Values estimated by a neural network (not simulated directly)

[ML-r²SCAN] stack with a mixed oxide of ytterbium (75%) and magnesium (25%) between amorphous SiO2 and amorphous HfO2 (remark: a learned potential made the glass; this method failed a lab check; the HfO2 is largely crystalline): threshold voltage shift = -0.29 V
[ML-r²SCAN] stack with a mixed oxide of lithium (50%) and thorium (50%) between amorphous SiO2 and amorphous HfO2 (remark: a learned potential made the glass; this method failed a lab check; the HfO2 is largely crystalline): threshold voltage shift = -0.70 V
[ML-r²SCAN] stack with a mixed oxide of tin (75%) and holmium (25%) between amorphous SiO2 and amorphous HfO2 (remark: a learned potential made the glass; this method failed a lab check; the HfO2 is largely crystalline): threshold voltage shift = -0.09 V
[ML-r²SCAN] amorphous SiO2/HfO2 with an oxide layer of 50% Sn and 50% Lu, at 10.9×10¹⁴ cations/cm² (remark: a learned potential made the glass; this method failed a lab check; the HfO2 is largely crystalline): threshold voltage shift = -0.13 V
[ML-r²SCAN] amorphous SiO2/HfO2 with an oxide layer of 75% Sn and 25% Sr (remark: a learned potential made the glass; this method failed a lab check; the HfO2 is largely crystalline): threshold voltage shift = -0.35 V
[ML-r²SCAN] stack with a mixed oxide of lead (50%) and phosphorus (50%) between amorphous SiO2 and amorphous HfO2 (remark: a learned potential made the glass; this method failed a lab check; the HfO2 is largely crystalline): threshold voltage shift = -0.76 V
[ML-r²SCAN] amorphous SiO2/HfO2 with an oxide layer of 75% Ac and 25% Te (remark: a learned potential made the glass; this method failed a lab check; the HfO2 is largely crystalline): threshold voltage shift = -0.65 V
[ML-r²SCAN] stack with a mixed oxide of niobium (50%) and samarium (50%) between amorphous SiO2 and amorphous HfO2 (remark: a learned potential made the glass; this method failed a lab check; the HfO2 is largely crystalline): threshold voltage shift = -0.25 V
[ML-r²SCAN] amorphous SiO2/HfO2 with a mixed-oxide dipole layer (50% Ba, 50% In, 3.6×10¹⁴ cations/cm²) (remark: a learned potential made the glass; this method failed a lab check; the HfO2 is largely crystalline): threshold voltage shift = -0.91 V
[ML-r²SCAN] amorphous SiO2/HfO2 with an oxide layer of 50% La and 50% Li (remark: a learned potential made the glass; this method failed a lab check; the HfO2 is largely crystalline): threshold voltage shift = -0.79 V
[ML-r²SCAN] amorphous SiO2/HfO2 with an oxide layer of 75% Ba and 25% Yb (remark: a learned potential made the glass; this method failed a lab check; the HfO2 is largely crystalline): threshold voltage shift = -1.16 V
[ML-r²SCAN] amorphous SiO2/HfO2 with an oxide layer of 50% Ba and 50% V (remark: a learned potential made the glass; this method failed a lab check; the HfO2 is largely crystalline): threshold voltage shift = -0.77 V
[ML-r²SCAN] stack with a mixed oxide of terbium (75%) and yttrium (25%) between amorphous SiO2 and amorphous HfO2 (remark: a learned potential made the glass; this method failed a lab check; the HfO2 is largely crystalline): threshold voltage shift = -0.41 V
[ML-r²SCAN] stack with a mixed oxide of strontium (50%) and titanium (50%) between amorphous SiO2 and amorphous HfO2 (remark: a learned potential made the glass; this method failed a lab check; the HfO2 is largely crystalline): threshold voltage shift = -0.63 V
[ML-r²SCAN] amorphous SiO2/HfO2 with an oxide layer of 75% Ga and 25% Ca (remark: a learned potential made the glass; this method failed a lab check; the HfO2 is largely crystalline): threshold voltage shift = -0.21 V
[ML-r²SCAN] stack with a mixed oxide of actinium (50%) and phosphorus (50%) between amorphous SiO2 and amorphous HfO2 (remark: a learned potential made the glass; this method failed a lab check; the HfO2 is largely crystalline): threshold voltage shift = -0.50 V
[ML-r²SCAN] stack with a mixed oxide of lutetium (75%) and actinium (25%) between amorphous SiO2 and amorphous HfO2 (remark: a learned potential made the glass; this method failed a lab check; the HfO2 is largely crystalline): threshold voltage shift = -0.33 V
[ML-r²SCAN] stack with a mixed oxide of germanium (75%) and titanium (25%) between amorphous SiO2 and amorphous HfO2 (remark: a learned potential made the glass; this method failed a lab check; the HfO2 is largely crystalline): threshold voltage shift = -0.07 V
[ML-r²SCAN] stack with a mixed oxide of yttrium (75%) and lithium (25%) between amorphous SiO2 and amorphous HfO2 (remark: a learned potential made the glass; this method failed a lab check; the HfO2 is largely crystalline): threshold voltage shift = -0.56 V
[ML-r²SCAN] stack with a mixed oxide of tantalum (50%) and thulium (50%) between amorphous SiO2 and amorphous HfO2 (remark: a learned potential made the glass; this method failed a lab check; the HfO2 is largely crystalline): threshold voltage shift = -0.08 V
[ML-r²SCAN] amorphous SiO2/HfO2 with an oxide layer of 50% Eu and 50% V (remark: a learned potential made the glass; this method failed a lab check; the HfO2 is largely crystalline): threshold voltage shift = -0.27 V
[ML-r²SCAN] stack with a mixed oxide of tin (50%) and lanthanum (50%) between amorphous SiO2 and amorphous HfO2 (remark: a learned potential made the glass; this method failed a lab check; the HfO2 is largely crystalline): threshold voltage shift = -0.36 V
[ML-r²SCAN] amorphous SiO2/HfO2 with an oxide layer of 50% Ag and 50% Li (remark: a learned potential made the glass; this method failed a lab check; the HfO2 is largely crystalline): threshold voltage shift = -1.02 V
[ML-r²SCAN] stack with a mixed oxide of titanium (75%) and lanthanum (25%) between amorphous SiO2 and amorphous HfO2 (remark: a learned potential made the glass; this method failed a lab check; the HfO2 is largely crystalline): threshold voltage shift = -0.22 V